Learned estimates of DFT results for known or invented materials (not calculations)

With ML-r2SCAN, we obtain for LaSb3O6(10-11) surface in R-3, #148 an ionisation energy of 5.38 eV.
Calculations on the (100) surface of Bi2O3 in Pbcn with ML-r2SCAN yield an ionisation energy of 5.09 eV.
Calculations on the (010) surface of SrSi2La2O8 in Pnma with ML-r2SCAN yield an ionisation energy of 5.17 eV.
Calculations on the (111) surface of TlSrHfSbO6 in F-43m with ML-r2SCAN yield an ionisation energy of 4.92 eV.
With ML-r2SCAN, we obtain for the (110) surface of ZnBAsTe in Pmn21 an ionisation energy of 5.03 eV.
Calculations on cupric chromate(112) surface in Cmcm, #63 with ML-r²SCAN+U yield an ionisation energy of 7.72 eV.
Calculations on CaZr2O5(110) surface in Cmcm, #63 with ML-r2SCAN yield an ionisation energy of 6.16 eV.
With ML-r²SCAN+rVV10, we obtain for SrYAuS3(041) surface in Cmcm, #63 an ionisation energy of 5.12 eV.
With ML-r2SCAN, we obtain for Y3Tl5S12(011) surface in P-1, #2 an ionisation energy of 5.64 eV.
Calculations on Ca4Al2O7(100) surface in P21/c, #14 with ML-r2SCAN yield an ionisation energy of 4.60 eV.
Calculations on the (110) surface of Fe2O(BrO3)4 in C2/c with ML-r²SCAN+U+rVV10 yield an ionisation energy of 7.73 eV.
Calculations on Rb14V7Te7S36(20-3) surface in P21/m, #11 with ML-r²SCAN+rVV10 yield an ionisation energy of 4.20 eV.
Calculations on scandium(III) tellurite(100) surface in Pnma, #62 with ML-r2SCAN yield an ionisation energy of 6.52 eV.
With ML-r²SCAN+U, we obtain for CuFeF5(10-1) surface in C2/c, #15 an ionisation energy of 8.56 eV.
With ML-r2SCAN, we obtain for CdSiSbP(010) surface in Cc, #9 an ionisation energy of 5.22 eV.
With ML-r2SCAN, we obtain for In2SnS5(001) surface in Pnma, #62 an ionisation energy of 6.71 eV.